Calculated results with some random noise added

With approximate HSE06, we obtain for a Si_Hf substitution next to Ti at a Hf site in hafnon (HfSiO4) a stabilization energy of the pair in Si_Hf(0) + Ti_Hf(-1) → Si_Hf–Ti_Hf(-1) of 0.63 eV. Calculations on a complex of the Y_Hf substitutional defect and Sr substituting for Hf at nearest-neighbour separation in Hf0.5Zr0.5O2 in hafnia's polar orthorhombic form, with Hf and Zr in alternate (001) planes with approximate HSE06 (remark: the host may rearrange around Sr_Hf–Y_Hf(+1); the host may rearrange around Sr_Hf(+1)) yield a complex binding energy, Sr_Hf(+1) + Y_Hf(0) → Sr_Hf–Y_Hf(+1) of 0.18 eV. With approximate HSE06, we obtain for interstitial H paired with one C atom in place of a host Si atom at nearest-neighbour distance in 3C-SiC a defect-pair binding energy for C_Si(0) + H_i(+1) → C_Si–H_i(+1) of 1.56 eV. With approximate HSE06, we obtain for the Be_Ga-Fe_Ga complex in wurtzite GaN a binding energy of the neutral pair of -0.49 eV. With approximate HSE06, we obtain for a nearest-neighbor pair of a sulfur vacancy and a sulfur vacancy in zinc-blende ZnS (space group F-43m) a binding energy for v_S(0) + v_S(0) → v_S–v_S(0) of 0.62 eV. Calculations on the first-neighbour pair formed by one C atom in place of a host O atom and Ti on the Al sublattice in alpha-Al2O3 with approximate HSE06 (remark: C_O–Ti_Al(+7) may not be converged; the host may rearrange around C_O–Ti_Al(+7); C_O(+6) may not be converged) yield a binding energy at E_F = the valence band's top of -2.45 eV. Calculations on the 1NN complex of Al substituting for Y with an empty O lattice site in cubic Y2O3 (space group Ia-3) with approximate HSE06 yield an association energy for Al_Y(-1) + v_O(-1) → Al_Y–v_O(-2) of 0.26 eV. Calculations on Ga substituting for Ge as a nearest neighbour of the Ga_Ge substitutional defect in germanium with approximate HSE06 (remark: Ga_Ge–Ga_Ge(-1) may not be converged) yield a fixed-charge binding energy for Ga_Ge(-1) + Ga_Ge(-1) + h⁺ → Ga_Ge–Ga_Ge(-1) of -0.05 eV. With approximate HSE06, we obtain for one S atom in place of a host O atom and a single N interstitial side by side in monoclinic HfO2 (space group P21/c) (remark: S_O–N_i(+8) may not be converged; S_O–N_i can rearrange into a lower defect; the host may rearrange around S_O(+6); S_O(+6) may not be converged; N_i can rearrange into a lower defect; a level of S_O–N_i may be missing) a pair binding energy (S_O(+6) + N_i(+2) → S_O–N_i(+8)) of -1.57 eV. Calculations on a single Y atom replacing Zr next to the H_i defect in monoclinic ZrO2 (space group P21/c) with approximate HSE06 yield a binding energy, neutral complex from neutral partners of 4.8 eV. Calculations on substitutional S on the O site and the Zr-on-Si substitution on neighbouring sites in α-quartz SiO2 with approximate HSE06 yield an energy lowering upon pairing, S_O(+1) + Zr_Si(0) → S_O–Zr_Si(+1) of 0.85 eV. With approximate HSE06, we obtain for N on O's site next to interstitial H in cubic Sc2O3 (space group Ia-3) a binding energy (attraction positive) for N_O(-1) + H_i(-1) → N_O–H_i(-2) of -0.29 eV. With approximate HSE06, we obtain for S occupying one C site in the first coordination shell of a single P atom replacing C in diamond a defect-pair binding energy for P_C(+1) + S_C(0) → P_C–S_C(+1) of -0.54 eV. With approximate HSE06, we obtain for a nearest-neighbor pair of a missing Si atom and an O_N substitution in sinoite (Si2N2O) (remark: O_N–v_Si can rearrange into a lower defect; v_Si can rearrange into a lower defect) a binding energy in the neutral charge state of 5.25 eV. With approximate HSE06, we obtain for a C_O substitution paired with a Mg_Ga substitution in beta-Ga2O3 (remark: C_O–Mg_Ga(+5) has rearranged away from the named sites; C_O–Mg_Ga(+5) may not be converged; the host may rearrange around C_O–Mg_Ga(+5)) a binding energy evaluated at mid-gap of 1.09 eV. With approximate HSE06, we obtain for a complex of the H_i defect and an empty As lattice site at nearest-neighbour separation in zinc-blende GaAs (remark: v_As–H_i can rearrange into a lower defect; v_As can rearrange into a lower defect) a binding energy for E_F pinned at mid-gap of 1.73 eV. Calculations on a complex of nitrogen at a tellurium site and a P_Te substitution in zinc-blende ZnTe with approximate HSE06 yield a pair binding energy for a Fermi level at the conduction band's bottom of -0.27 eV. With approximate HSE06, we obtain for N on Si's site next to interstitial Ni in Si-I (remark: the host may rearrange around N_Si–Ni_i(0)) a binding energy (attraction positive) for N_Si(0) + Ni_i(0) → N_Si–Ni_i(0) of 0.46 eV. Calculations on the first-neighbour pair formed by La substituting for Ca and the H interstitial in fluorite CaF2 with approximate HSE06 (remark: La_Ca–H_i(+2) is lower with its parts further apart) yield a binding energy when E_F lies at mid-gap of -1.19 eV. Calculations on Mg on Ga's site next to a vacancy of Ga in zinc-blende GaP with approximate HSE06 (remark: Mg_Ga–v_Ga(0) can rearrange into a lower defect; Mg_Ga–v_Ga can rearrange into a lower defect; v_Ga can rearrange into a lower defect) yield a binding energy (positive if they attract) (Mg_Ga(-1) + v_Ga(0) + h⁺ → Mg_Ga–v_Ga(0)) of 0.9 eV. With approximate HSE06, we obtain for a complex of substitutional Zn on the In sublattice and a H atom at an interstitial site in bixbyite In2O3 a binding energy in the neutral charge state of 2.81 eV. With approximate HSE06, we obtain for the O_i defect paired with Ga on the Zn sublattice at nearest-neighbour distance in crystalline InGaZnO4, with Ga and Zn ordered in rows a binding energy for Ga_Zn(+1) + O_i(0) → Ga_Zn–O_i(+1) of 0.06 eV. With approximate HSE06, we obtain for a nearest-neighbor pair of a Se_P substitution and an O atom occupying a P site in zinc-blende InP (space group F-43m) an energy lowering upon pairing, O_P(+1) + Se_P(+1) → O_P–Se_P(+2) of -0.19 eV. With approximate HSE06, we obtain for P substituting for Si paired with the Si vacancy in SiGe, ordered as zinc blende (the real alloy is random) (remark: P_Si–v_Si can rearrange into a lower defect; P_Si(+1) can rearrange into a lower defect) a binding energy with pair and constituents neutral of 1.21 eV.